# Approximate values from a learned model for known or invented materials (not calculations)

ML-r²SCAN+rVV10 run on Ca2N/single-layer InSe junction finished: unrelaxed work of separation = 2.38 J/m²